Rough figures, taken from calculations and perturbed at random

monoclinic hafnium(IV) oxide (space group P2₁/c), (Ba(Hf)–Ta(Hf)) defect complex by approximate HSE (remark: the host may rearrange around Ba_Hf–Ta_Hf(+1); the host may rearrange around Ba_Hf(0)) -> binding energy of the complex (energy released on pairing) for Ba(Hf)[0] + Ta(Hf)[+] → (Ba(Hf)–Ta(Hf))[+] 0.33 eV
θ-aluminum(III) oxide, vacancy-mediated N diffusion on the O sublattice, 1+ charge state by approximate r²SCAN -> E_mig along [0 1 0] 3.34 eV